Estimates, from a fitted model

For each compound: ML-estimated formation enthalpy per atom [eV/atom]; ML-estimated Debye θ [K]; ML-estimated average atomic volume [Å^3]; ML-estimated melting point T_m [kelvins]; ML-estimated incompressibility [GPa]
Sn$_2$SIF$_9$, -2.08 170 18.97 500 15
CoBi2, 0.08 200 22.6 890 78
Tm$_2$Te$_3$, -1.51 190 32.7 1800 41
GaBi$_2$, -0.08 130 28.7 470 44
HVO3, -1.91 390 10.97 630 34
MoCrSe, -0.35 280 15.79 1600 110
LaSiI$_3$Br$_4$, -1.28 120 37.7 620 14
Rb$_6$Dy$_{21}$Se$_{34}$Cl, -2.04 200 29.2 1800 42
Sr$_3$Ga$_2$O$_6$, -2.77 410 13.99 1800 120
Mn$_3$Pt$_2$, -0.44 320 14.69 1700 140
Pt$_4$Te, -0.08 170 16.68 1400 190
NbGe, -0.48 420 16.62 2000 170
Mn0.03Ca0.97Rh1.968, -0.38 290 17.79 1700 140
Pr$_2$Ti$_2$O$_7$ (Fd$\bar{3}$m, No. 227), -3.62 520 12.42 2000 180
CuCFO, -1.00 230 12.76 560 20
ZnCrO$_4$, -1.72 430 12.48 1100 77
LuPdSn, -0.93 250 20.8 1700 110
HClO$_4$, -0.26 240 12.62 250 12
Be0.9Ca0.1O, -3.09 930 8.50 1900 160
Eu$_2$CuP$_3$, -1.07 300 21.8 1500 69
Fe$_3$CoSi$_4$, -0.42 630 11.23 1600 200
SrTa$_3$Fe, 0.09 230 20.7 1700 100
ZnNi2, -0.19 390 11.72 1300 160
InTe$_{0.9504}$S$_{0.0396}$, -0.39 170 30.5 940 30
Tl$_5$Co$_3$F$_{14}$, -2.05 190 16.29 850 35
Ni$_2$S, -0.37 370 12.52 1200 140
MnIr2Ge (Fm-3m), -0.37 250 13.87 1700 240
Rb$_{0.44}$Cs$_{0.56}$SnI$_3$, -1.00 120 44.1 670 13
Y$_3$Ti$_2$Nb$_3$Se$_4$O$_{24}$, -2.50 410 13.22 1400 79
Al5GeBi3O13, -2.51 430 12.53 1500 100
InO$_3$V, -2.23 470 11.02 2100 190
GaOCl, -1.89 280 18.45 1000 32